Estimates, from a fitted model

For each compound: ML-estimated band gap [electron-volts]; ML-estimated thermal conductivity [W/(m K)]; ML-estimated shear modulus [GPa]; ML-estimated mean atomic volume [Å³]; ML-estimated characteristic Debye temperature [K]
Al2FeLa4S10, 1.77 1.35 27.1 22 284
Na0.5Ge0.4Si0.6Pb1.75S4, 2.18 0.54 16.4 24 199
AlP0.75As2.25N3Br3Cl6, 3.13 1.02 5.7 27 153
Ba2As1.61Sb0.39S5, 2.02 0.69 16.3 27 216
Bi0.46As1.54O2.36S0.64, 2.64 1.08 20.5 16.8 243
Cs5Gd3Se7, 2.77 0.87 12.8 37 156
CaFNbO3, 4.47 2.18 45.3 12.9 431
F11Ho2K2Rb3, 9.53 1.46 15.7 19.5 249